Rough figures, taken from calculations and perturbed at random

| Formula | Symmetry | System | Method | Remark | Result |
|---|---|---|---|---|---|
| alpha-Al2O3 | R-3c | La atom occupying an Al lattice site | approximate HSE06 | - | (2+/+) CTL above the VBM 0.69 eV |
| monoclinic HfO2 | P21/c | F on O's site next to interstitial H | approximate HSE06 | - | (2+/0) CTL above the VBM 3.74 eV |
| baddeleyite (ZrO2) | - | Al atom occupying a Zr lattice site paired with a N atom occupying an O lattice site | approximate HSE06 | Al_Zr–N_O(+4) has rearranged away from the named sites | (4+/3+) CTL above the VBM 0.97 eV |
| monoclinic HfZrO4 | Pc | Ga atom occupying a Hf lattice site paired with a La atom occupying a Hf lattice site, modeled as an ordered alloy | approximate HSE06 | the host may rearrange around Ga_Hf–La_Hf(+1); a lower state of Ga_Hf–La_Hf(+1) may be missing; the host may rearrange around Ga_Hf–La_Hf(0) | (+/0) CTL above the VBM 0.63 eV |
| 4H-SiC | P63mc | B atom occupying a C lattice site paired with Si on the C site | approximate HSE06 | - | (+/0) CTL above the VBM 1.59 eV |
| alpha-quartz SiO2 | - | Al atom occupying a Si lattice site paired with the Cu interstitial | approximate HSE06 | - | (+/0) CTL above the VBM 2.78 eV |